Values estimated by a neural network (not simulated directly):

With an ML model of the study of a defect (r²SCAN, against HSE06's band edges), we obtain for interstitial O in Al$_7$BN$_8$ (space group Cm) (remark: further charges may be stable) an E$_f$(defect) at E$_F$ = (E$_V$ + E$_C$)/2 for the most favorable chemical potentials of 3.07 eV. With ML-r²SCAN with HSE06 band edges, we obtain for interstitial Ba in BaB4Se7 (space group Pmn21) (in the growth that favours it most) (remark: further charges may be stable) a formation energy with the Fermi level at midgap of 6.77 eV. With ML-r²SCAN+rVV10 with HSE06 band edges, we obtain for Mg on C's site in C9H16O4 (space group C2/c) (in the growth that favours it most) (remark: further charges may be stable) a formation energy with the Fermi level at midgap of 3.07 eV. Calculations on Al on Ti's site in ZnTiO3 (space group R-3) (in the growth that favours it most) with ML-r²SCAN with HSE06 band edges (remark: further charges may be stable) yield a formation energy with the Fermi level at midgap of 0.46 eV. Calculations on Mg replacing Al in aluminum nitride (space group P6$_3$mc) with an ML model of the study of a defect (r²SCAN, against HSE06's band edges) (remark: further charges may be stable) yield an E$_f$(defect) at E$_F$ = (E$_V$ + E$_C$)/2 for the most favorable chemical potentials of 0.47 eV. Calculations on Ge replacing As in PbAs$_2$Te$_4$ (space group P2$_1$/m) with an ML model of the study of a defect (r²SCAN+rVV10, against HSE06's band edges) (remark: further charges may be stable) yield an E$_f$(defect) at E$_F$ = (E$_V$ + E$_C$)/2 for the most favorable chemical potentials of 0.20 eV. With ML-r²SCAN with HSE06 band edges, we obtain for Al replacing Mg in Mg$_5$SeS$_4$ (space group I4/mmm) (at the chemical potential limit most favorable to the defect) (remark: further charges may be stable) a formation energy with the Fermi level at midgap of 0.06 eV. Calculations on F replacing O in strontium tungstate (space group I4$_1$/a) (at the chemical potential limit most favorable to the defect) with ML-r²SCAN with HSE06 band edges (remark: further charges may be stable) yield a formation energy with the Fermi level at midgap of 0.62 eV. Calculations on Si replacing As in aluminum arsenide (space group P6$_3$mc) with an ML model of the study of a defect (r²SCAN, against HSE06's band edges) (remark: further charges may be stable) yield an E$_f$(defect) at E$_F$ = (E$_V$ + E$_C$)/2 for the most favorable chemical potentials of 0.50 eV. Calculations on Co replacing Zn in Sc$_2$ZnO$_4$ spinel (at the chemical potential limit most favorable to the defect) with ML-r²SCAN with HSE06 band edges (remark: further charges may be stable) yield a formation energy with the Fermi level at midgap of 0.23 eV. Calculations on B replacing S in Be$_2$ZnS$_3$ (space group Fdd2) with an ML model of the study of a defect (r²SCAN+rVV10, against HSE06's band edges, with one trapped carrier's self-interaction removed) (remark: further charges may be stable) yield an E$_f$(defect) at E$_F$ = (E$_V$ + E$_C$)/2 for the most favorable chemical potentials of 2.84 eV. Calculations on a Sb vacancy in RhSbS (space group Pmn2$_1$) (at the chemical potential limit most favorable to the defect) with ML-r²SCAN+rVV10 with HSE06 band edges (remark: further charges may be stable) yield a formation energy with the Fermi level at midgap of 2.55 eV. With ML-r²SCAN+rVV10 with HSE06 band edges, we obtain for Fe replacing In in AlInTe$_3$ (space group Cc) (at the chemical potential limit most favorable to the defect) (remark: further charges may be stable) a formation energy with the Fermi level at midgap of 0.43 eV. Calculations on interstitial N in copper indium diselenide (space group I$\bar{4}$2d) with an ML model of the study of a defect (r²SCAN, against HSE06's band edges) (remark: further charges may be stable) yield an E$_f$(defect) at E$_F$ = (E$_V$ + E$_C$)/2 for the most favorable chemical potentials of 3.84 eV. With an ML model of the study of a defect (r²SCAN+rVV10, against HSE06's band edges), we obtain for interstitial H in Zr$_3$HfO$_8$ (space group P$\bar{4}$2m) (remark: further charges may be stable) an E$_f$(defect) at E$_F$ = (E$_V$ + E$_C$)/2 for the most favorable chemical potentials of 1.12 eV. With ML-r²SCAN with HSE06 band edges, we obtain for F on O's site in Bi12GeO20 (space group I23) (in the growth that favours it most) (remark: further charges may be stable) a formation energy with the Fermi level at midgap of -0.18 eV. With ML-r²SCAN with HSE06 band edges, we obtain for a F vacancy in NaIO$_2$F$_2$ (space group Cmcm) (at the chemical potential limit most favorable to the defect) (remark: further charges may be stable) a formation energy with the Fermi level at midgap of 1.19 eV. With ML-r²SCAN+rVV10 with HSE06 band edges, we obtain for interstitial S in RbTmS2 (space group R-3m) (in the growth that favours it most) (remark: further charges may be stable) a formation energy with the Fermi level at midgap of 1.64 eV. With ML-r²SCAN with HSE06 band edges, we obtain for an In vacancy in Hf$_2$In$_2$O$_5$Se$_2$ (space group I4/mmm) (at the chemical potential limit most favorable to the defect) (remark: further charges may be stable) a formation energy with the Fermi level at midgap of 1.97 eV. With ML-r²SCAN with HSE06 band edges, we obtain for interstitial O in thallium chlorate (space group R3m) (at the chemical potential limit most favorable to the defect) (remark: further charges may be stable) a formation energy with the Fermi level at midgap of 1.05 eV. With an ML model of the study of a defect (r²SCAN, against HSE06's band edges), we obtain for Ni replacing Cd in GaCd$_2$CuTe$_4$ (space group I$\bar{4}$2m) (remark: further charges may be stable) an E$_f$(defect) at E$_F$ = (E$_V$ + E$_C$)/2 for the most favorable chemical potentials of 0.66 eV. With an ML model of the study of a defect (r²SCAN+rVV10, against HSE06's band edges), we obtain for N replacing S in HgMgSeS (space group R3m) (remark: further charges may be stable) an E$_f$(defect) at E$_F$ = (E$_V$ + E$_C$)/2 for the most favorable chemical potentials of 3.03 eV. With ML-r²SCAN+rVV10 with HSE06 band edges, we obtain for a Se-on-Tl antisite defect in Tl$_4$Rb$_2$Ge$_3$Se$_9$ (space group P2$_1$/m) (at the chemical potential limit most favorable to the defect) (remark: further charges may be stable) a formation energy with the Fermi level at midgap of 0.92 eV. Calculations on Cr on Y's site in Y4Si2O7S3 (space group I41/amd) (in the growth that favours it most) with ML-r²SCAN with HSE06 band edges (remark: further charges may be stable) yield a formation energy with the Fermi level at midgap of 2.11 eV. With ML-r²SCAN with HSE06 band edges, we obtain for Al on Si's site in Si5O(PO4)6 (space group R-3) (in the growth that favours it most) (remark: further charges may be stable) a formation energy with the Fermi level at midgap of -0.61 eV. With an ML model of the study of a defect (r²SCAN, against HSE06's band edges), we obtain for Ta on Mo's site in YMoN3 (space group C2/c) (remark: further charges may be stable) an E$_f$(defect) at E$_F$ = (E$_V$ + E$_C$)/2 for the most favorable chemical potentials of 1.58 eV. With ML-r²SCAN+rVV10 with HSE06 band edges, we obtain for In replacing Cd in Cd$_2$HgMgSe$_4$ (space group I$\bar{4}$2m) (at the chemical potential limit most favorable to the defect) (remark: further charges may be stable) a formation energy with the Fermi level at midgap of -0.29 eV. With ML-r²SCAN+rVV10 with HSE06 band edges, we obtain for Al on Be's site in Be2TeSe (space group I-42d) (in the growth that favours it most) (remark: further charges may be stable) a formation energy with the Fermi level at midgap of 0.58 eV. With an ML model of the study of a defect (r²SCAN+rVV10, against HSE06's band edges), we obtain for interstitial S in ZrNp$_2$Rb$_2$S$_6$ (space group C2/m) (remark: further charges may be stable) an E$_f$(defect) at E$_F$ = (E$_V$ + E$_C$)/2 for the most favorable chemical potentials of 1.04 eV. With an ML model of the study of a defect (r²SCAN+rVV10, against HSE06's band edges), we obtain for As replacing Ge in germanium telluride (space group P6$_3$mc) (remark: further charges may be stable) an E$_f$(defect) at E$_F$ = (E$_V$ + E$_C$)/2 for the most favorable chemical potentials of 0.54 eV. With ML-r²SCAN with HSE06 band edges, we obtain for interstitial H in Ba3Sc4O9 (space group R-3m) (in the growth that favours it most) (remark: further charges may be stable) a formation energy with the Fermi level at midgap of 0.93 eV. Calculations on a tellurium substitutional on arsenic (TeAs) in AsBiIr2Ti2 (space group Pm) (growth conditions giving the lowest defect formation energy) with ML-r²SCAN with HSE06 band edges (remark: further charges may be stable) yield a formation energy with the Fermi level at midgap of 0.15 eV.